| compound | space group | functional | ideal solar conversion efficiency of a 0.5 micron thick PV cell without phonon-assisted absorption [%] |
|---|---|---|---|
| Bi2Hg3O20Zn7 | Cm | ML-r2SCAN+rVV10 shifted to the HSE06 gap | 20 |
| AgScS2O8 | I-4m2 | ML-r2SCAN shifted to the HSE06 gap | 0 |
| BrClSr | Pnma | ML-r2SCAN shifted to the HSE06 gap | 0 |
| Cs2SrPoTe | Immm | ML-r2SCAN+rVV10 shifted to the HSE06 gap | 6 |
| Bi6CaO20Ta4 | P-1 | ML-r2SCAN shifted to the HSE06 gap with spin–orbit coupling | 0 |
| Na3Fe(BO3)2 | P-1 | ML-r2SCAN+U shifted to the HSE06 gap | 0 |
| SrSnF4 | P21/c | ML-r2SCAN shifted to the HSE06 gap | 0 |
| Ce4NpS10 | I4/m | ML-r2SCAN shifted to the HSE06 gap | 27 |
| F6GaRh | P-31c | ML-r2SCAN+U shifted to the HSE06 gap | 0 |
| lanthanum stannate | Fd-3m | ML-r2SCAN shifted to the HSE06 gap | 0 |
| CaZnF4 | I-4m2 | ML-r2SCAN shifted to the HSE06 gap | 0 |
| Sm2Ti2O7 | Fd-3m | ML-r2SCAN+rVV10 shifted to the HSE06 gap | 0 |